{"formula": "LaPH₅C₅O₉", "sg": "C2/c", "xc": "ML-r2SCAN+rVV10", "energy offset of the second conduction band from the first [eV]": 0.02}
{"formula": "lithium silver bromide Li₄AgBr₅", "sg": "P3m1", "xc": "ML-r2SCAN+rVV10", "energy offset of the second conduction band from the first [eV]": 1.20}
{"formula": "C2H3N3O5SZn2", "sg": "Pnma", "xc": "ML-r2SCAN+rVV10", "energy offset of the second conduction band from the first [eV]": 0.00}
{"formula": "indium gallium aluminum oxide InGa₂AlO₆", "sg": "Pbcn", "xc": "ML-r2SCAN meta-GGA", "energy offset of the second conduction band from the first [eV]": 1.74}
{"formula": "RbTaH₂Br₈", "sg": "P1̄", "xc": "ML-r2SCAN+rVV10", "energy offset of the second conduction band from the first [eV]": 0.13}
{"formula": "Ca₂TlIn₂Sn₂Cl₁₁", "sg": "C2/m", "xc": "ML-r2SCAN+rVV10", "energy offset of the second conduction band from the first [eV]": 0.18}
{"formula": "C₂₀Ca₁₄F₂N₂", "sg": "P2₁/c", "xc": "ML-r2SCAN+rVV10", "energy offset of the second conduction band from the first [eV]": 0.02}
{"formula": "KLu(SeO₄)₂", "sg": "P3̄", "xc": "ML-r2SCAN meta-GGA", "energy offset of the second conduction band from the first [eV]": 1.13}
{"formula": "rubidium cerium gallium sulfide RbCeGaS₄", "sg": "P2₁/m", "xc": "ML-r2SCAN+rVV10", "energy offset of the second conduction band from the first [eV]": 0.01}
{"formula": "rubidium lithium lutetium bromide Rb₂LiLuBr₆", "sg": "R3", "xc": "ML-r2SCAN+rVV10", "energy offset of the second conduction band from the first [eV]": 0.06}
{"formula": "Zr₂PS₁₀", "sg": "P2₁2₁2", "xc": "ML-r2SCAN+rVV10", "energy offset of the second conduction band from the first [eV]": 0.02}
{"formula": "Ba₂OAtF", "sg": "P1", "xc": "ML-r2SCAN+rVV10", "energy offset of the second conduction band from the first [eV]": 0.73}
{"formula": "Ge₄As₂Te₇", "sg": "R3̄m", "xc": "ML-r2SCAN+rVV10", "energy offset of the second conduction band from the first [eV]": 0.00}
{"formula": "rubidium gallium hydride RbGaH₃", "sg": "P1̄", "xc": "ML-r2SCAN meta-GGA", "energy offset of the second conduction band from the first [eV]": 0.58}
{"formula": "CH₆Cl₆O₅", "sg": "P1̄", "xc": "ML-r2SCAN+rVV10", "energy offset of the second conduction band from the first [eV]": 0.08}
{"formula": "sodium barium yttrium oxide NaBaYO₃", "sg": "R3̄", "xc": "ML-r2SCAN meta-GGA", "energy offset of the second conduction band from the first [eV]": 0.64}
{"formula": "C₈H₈AgF₆N₄Sb", "sg": "P1̄", "xc": "ML-r2SCAN+rVV10", "energy offset of the second conduction band from the first [eV]": 0.15}
{"formula": "Cs4In3FeO4", "sg": "Pnma", "xc": "ML-r2SCAN+rVV10", "energy offset of the second conduction band from the first [eV]": 0.04}
{"formula": "RbAgCaCl4", "sg": "P21/m", "xc": "ML-r2SCAN+rVV10", "energy offset of the second conduction band from the first [eV]": 1.20}
{"formula": "Ag₂PdBr₄Cl₂", "sg": "C2/m", "xc": "ML-r2SCAN+rVV10", "energy offset of the second conduction band from the first [eV]": 0.48}
{"formula": "B₅H₅CuN₆O", "sg": "P2₁/c", "xc": "ML-r2SCAN+rVV10", "energy offset of the second conduction band from the first [eV]": 0.00}
{"formula": "RbBa2USe5", "sg": "P21/m", "xc": "ML-r2SCAN+rVV10", "energy offset of the second conduction band from the first [eV]": 0.05}
{"formula": "cesium beryllium hydride Cs₂BeH₄", "sg": "I4/mmm", "xc": "ML-r2SCAN meta-GGA", "energy offset of the second conduction band from the first [eV]": 0.65}
{"formula": "Na2SrLa2CdTe2O12", "sg": "P1", "xc": "ML-r2SCAN meta-GGA", "energy offset of the second conduction band from the first [eV]": 1.35}